Estimated by a model fitted to DFT

Ru(0001) on CaSnO3(001) (orthorhombic perovskite structure) was studied in ML-r²SCAN+rVV10 (remark: this method failed a lab check: a work of adhesion's change between two substrates), where its reversible work per unit area to separate the interface into two free surfaces equals 2.29 J/m².

Within ML-r²SCAN+rVV10, cubic CoSi2(110) on tetragonal MnIr(110) is found to have a work per unit area to separate the interface into two free surfaces of 4.43 J/m².

P63mc GaN(11-20) on Pnnm InS(100) was studied in ML-r²SCAN+rVV10, where its work per unit area to separate the interface into two free surfaces equals 0.79 J/m².

Within ML-r²SCAN+rVV10, Pm-3m TbHg(100) on Pm-3m PdCu3(111) is found to have a work per unit area to separate the interface into two free surfaces of 3.06 J/m².